ML estimates for materials that may not exist (not calculations):

When Hf-doped Cu at 800 K is calculated with ML-DFT (r2SCAN), the ΔG_seg at grain boundaries is -0.8 eV.
When Y-doped Cu at 400 K is calculated with ML-DFT (r2SCAN), the ΔG_seg at grain boundaries is -1.5 eV.
We ran ML-DFT (r2SCAN) on Se-doped Ir at 750 K and found that its ΔG_seg at grain boundaries is -1.4 eV.
When Na-doped Au at 800 K is calculated with ML-DFT (r2SCAN), the ΔG_seg at grain boundaries is -0.2 eV.
We ran ML-DFT (r2SCAN) on Cr-doped Ti at 400 K and found that its ΔG_seg at grain boundaries is -0.2 eV.
When Ba-doped Pt at 600 K is calculated with ML-DFT (r2SCAN), the ΔG_seg at grain boundaries is -2.0 eV.
When Tl in Pd at 600 K is calculated with ML-DFT (r2SCAN), the ΔG_seg at grain boundaries is -0.3 eV.
When Na-doped Rh at 750 K is calculated with ML-DFT (r2SCAN), the ΔG_seg at grain boundaries is -0.7 eV.